Estimates, from a fitted model

Columns: ML-estimated Debye temperature θ_D [kelvin]; ML-estimated modulus of elasticity [GPa]
EuIr3: 187 170
Cd5Zn6: 255 78
LaRhGe0.42P2.58: 359 149
IrNiAs: 298 171
ZnTiCo₂Sb₂: 331 146
Ru₂CrSi: 536 363
Pd₂.₈₄PbAu₀.₁₆: 237 129
Pt1.862Mn0.798Rh5B2: 319 243
TlMn2S2: 201 53
orthorhombic Re₃Al₇ [No. 63]: 461 269
Ta₀.₁W₀.₉: 368 390
Ba₂Al₃(AsO)₂: 306 100
Ca₂Mg₃P₂O₂: 512 142
Ti₃Al₀.₇₃Ga₀.₂₇: 469 148
Ni₀.₆₇Cu₀.₃₃: 423 188
Cr₂GaLiO₈: 420 77
Zn₅.₆₇GaSn₀.₃₃O₈: 433 133
LaK₂W₂S₇: 201 36.8
CeP₃Pd: 336 131
Sc₂Se₂.₇S₀.₃: 300 83
Ga1.89Mo5P1.11: 405 274
RbHfGa₃P: 252 85
TmBe2: 410 141
Te₀.₃AgRh₂Se₃.₇: 174 57
FeGe₀.₉₉Mn₀.₀₁: 392 173
Pt₀.₉₁P₀.₀₉: 219 162
Nb₀.₂₄Mo₀.₇₆: 426 294
CaBa₃Ru₄O₁₂: 384 148
LaNi₂P₀.₁Ge₁.₉: 306 115
EuMg2Rh: 213 56
TiRhSb: 332 155
Mn19Ge12 [C2]: 378 153